Machine-learning estimates, not calculations

ML-estimated r²SCAN+rVV10 gives fcc Au (100)/cubic TiIr3 (111) an interfacial work of separation of 3.27 J/m^2.
ML-estimated r²SCAN+rVV10 predicts that a CoAl (110)/Nb2O5 (110) (B-type pentoxide structure) stack (remark: this method failed a lab check: a work of adhesion's change between two substrates) has an interfacial work of separation of 1.24 J/m^2.
ML-estimated r²SCAN+rVV10 gives orthorhombic Mo2C (010)/zircon-type GdVO4 (110) (remark: this method failed a lab check: work of separation) an interfacial work of separation of 1.93 J/m^2.
ML-estimated r²SCAN+rVV10 gives cubic Yb (111)/orthorhombic Zr2Se (110) an interfacial work of separation of 1.76 J/m^2.